# Learned estimates of DFT results for possibly hypothetical materials (not first-principles results)

Within ML-r2SCAN+rVV10, Pt2ZrSe4 (I41/a) (at 300 K) is found to have a κ_L (isotopically pure) of 5.1 W/m-K. Within ML-r2SCAN+U, NiCrP2O7 (P-1) (at 300 K) is found to have a κ_L (isotopically pure) of 4.3 W/m-K. InBi3P4O16 (P3_121) (at 300 kelvin) was studied in ML-r2SCAN, where its κ_L (isotopically pure) equals 1.18 W/m-K. ZnSnP2O7 (P-1) was studied in ML-r2SCAN, where its average lattice thermal conductivity κ_L at room temperature without isotope scattering (Boltzmann transport equation, r2SCAN) equals 1.32 W/m-K. Be14AlP6N19O6 (P-1) was studied in ML-r2SCAN+rVV10, where its average lattice thermal conductivity κ_L at room temperature without isotope scattering (Boltzmann transport equation, r2SCAN) equals 68 W/m-K. Within ML-r2SCAN+U, Li2V(PO4)F2 (P2_1/m) (at 300 kelvin) is found to have a κ_L (isotopically pure) of 3.4 W/m-K. Within ML-r2SCAN, Zn2(SO3)F2 (Pnma) (at 300 K) is found to have a κ_L (isotopically pure) of 2.33 W/m-K. Within ML-r2SCAN, Mg3(PO4)2 (P2_1/c) (temperature: 300) is found to have an average lattice thermal conductivity κ_L at room temperature without isotope scattering (Boltzmann transport equation, r2SCAN) of 8.2 W/m-K. AuAl5S8 (F-43m) was studied in ML-r2SCAN+rVV10, where its average lattice thermal conductivity κ_L at room temperature without isotope scattering (Boltzmann transport equation, r2SCAN) equals 2.10 W/m-K. LaNiInRuO6 (R3) (at 300 kelvin) was studied in ML-r2SCAN+U, where its κ_L (isotopically pure) equals 4.4 W/m-K. Within ML-r2SCAN, Y2NBr3 (Pbcn) (at 300 kelvin) is found to have a κ_L (isotopically pure) of 1.40 W/m-K. Within ML-r2SCAN+rVV10, Hf2Ni2GaSb (I-42d) is found to have an average lattice thermal conductivity κ_L at room temperature without isotope scattering (Boltzmann transport equation, r2SCAN) of 13.0 W/m-K. Li5ReN4 (Pmmn) (at 300 kelvin) was studied in ML-r2SCAN, where its κ_L (isotopically pure) equals 8.1 W/m-K. Within ML-r2SCAN, CuBO2 (I-42d) (at 300 kelvin) is found to have a κ_L (isotopically pure) of 4.9 W/m-K. CuInV4S8 (I-4m2) was studied in ML-r2SCAN, where its average lattice thermal conductivity κ_L at room temperature without isotope scattering (Boltzmann transport equation, r2SCAN) equals 7.5 W/m-K. Ca3Mo3PbO13 (Pmmm) (at 300 kelvin) was studied in ML-r2SCAN, where its κ_L (isotopically pure) equals 1.26 W/m-K. Ba2SrTm2Cu2PtO10 (C2/m) (at 300 kelvin) was studied in ML-r2SCAN, where its κ_L (isotopically pure) equals 3.8 W/m-K. Within ML-r2SCAN, NaTiVO5 (Cm) (at 300 K) is found to have a κ_L (isotopically pure) of 2.25 W/m-K. Within ML-r2SCAN, Mg3Tl4Si2P10 (Pmm2) (at 300 kelvin) is found to have a κ_L (isotopically pure) of 1.57 W/m-K. Li3CaVN3 (R-3) (temperature: 300) was studied in ML-r2SCAN, where its average lattice thermal conductivity κ_L at room temperature without isotope scattering (Boltzmann transport equation, r2SCAN) equals 6.9 W/m-K. NaAgMgSiO4 (Pc) (at 300 kelvin) was studied in ML-r2SCAN, where its κ_L (isotopically pure) equals 2.03 W/m-K. Hg4SeTe3 (P3221) (temperature: 300) was studied in ML-r2SCAN+rVV10, where its average lattice thermal conductivity κ_L at room temperature without isotope scattering (Boltzmann transport equation, r2SCAN) equals 0.42 W/m-K. KInGe2O6 (C2/c) (at 300 kelvin) was studied in ML-r2SCAN, where its κ_L (isotopically pure) equals 4.3 W/m-K. CaSi2AsN5 (P2_1) was studied in ML-r2SCAN, where its average lattice thermal conductivity κ_L at room temperature without isotope scattering (Boltzmann transport equation, r2SCAN) equals 5.5 W/m-K.